Predictions of a model fitted to DFT (not simulated directly)

1. SrTeO4 [P21/c], neutral O vacancy, O-rich: ML-DFT-r2SCAN energy of formation 1.96 eV
2. Sc4AuAlC2 [P-6m2], neutral C vacancy, C-rich: ML-DFT-r2SCAN energy of formation 1.54 eV
3. Li1 Mn1 N5 Zr3 [R3m], neutral N vacancy, N-rich: ML-DFT-r2SCAN energy of formation 2.77 eV
4. Al4 O32 Si13 [P1], neutral O vacancy, O-rich: ML-DFT-r2SCAN energy of formation 5.17 eV
5. Fe4 Si2 Ti1 [P4₂/mnm], neutral Ti vacancy, Ti-rich: ML-DFT-r2SCAN energy of formation 3.18 eV
6. Ca2 Ir4 Mg1 Sn4 [R-3m], neutral Ir vacancy, Ir-rich: ML-DFT-r2SCAN energy of formation 0.52 eV
7. Ba₂GeO₄ (barium orthogermanate) [I4/mmm], neutral O vacancy, O-rich: ML-DFT-r2SCAN energy of formation 4.69 eV
8. AgW4N6 [Pmm2], neutral N vacancy, N-rich: ML-DFT-r2SCAN energy of formation 1.53 eV
9. Ag1 Al2 Be1 Li1 S5 [P2₁], neutral Li vacancy, Li-rich: ML-r²SCAN+rVV10 energy of formation 3.65 eV
10. HfScFe4Si4 [P4/mnc], neutral Si vacancy, Si-rich: ML-DFT-r2SCAN energy of formation 2.73 eV
11. Cs2CdSnTe4 [C2/c], neutral Te vacancy, Te-rich: ML-r²SCAN+rVV10 energy of formation 1.02 eV
12. Cd1 Hf3 N1 [Cmcm], neutral N vacancy, N-rich: ML-DFT-r2SCAN energy of formation 4.61 eV
13. Mg2Cu4As2P4O21 [C2/m], neutral P vacancy, P-rich: ML-r²SCAN+U energy of formation 11.67 eV
14. As2 Ba1 Cu2 [I4/mmm], neutral Cu vacancy, Cu-rich: ML-DFT-r2SCAN energy of formation 0.33 eV
15. Al1 Ge1 Pb1 S4 [I-4], neutral S vacancy, S-rich: ML-r²SCAN+rVV10 energy of formation 1.44 eV
16. Cu1 Ge1 Si2 Sr2 [Fmmm], neutral Si vacancy, Si-rich: ML-DFT-r2SCAN energy of formation 2.27 eV
17. Ge1 O6 Ti2 [P-31m], neutral O vacancy, O-rich: ML-r²SCAN+U energy of formation 4.44 eV
18. Hg5K2 [R3m], neutral Hg vacancy, Hg-rich: ML-DFT-r2SCAN energy of formation 0.38 eV
19. Cu1 Pd6 V1 [P4/mmm], neutral Pd vacancy, Pd-rich: ML-DFT-r2SCAN energy of formation 1.36 eV
20. Hf2TiInN2 [C2/c], neutral N vacancy, N-rich: ML-DFT-r2SCAN energy of formation 3.98 eV
21. Br3 Cs1 Ga1 [P2₁/c], neutral Br vacancy, Br-rich: ML-r²SCAN+rVV10 energy of formation 2.48 eV
22. Co1 Na1 O6 W1 Y1 [P2₁], neutral O vacancy, O-rich: ML-r²SCAN+U energy of formation 5.60 eV
23. Ag2 C2 O6 Pb1 [R-3], neutral O vacancy, O-rich: ML-DFT-HSE06 energy of formation 3.45 eV
24. Co3 Mo6 N2 Sc1 [R32], neutral N vacancy, N-rich: ML-DFT-r2SCAN energy of formation 2.42 eV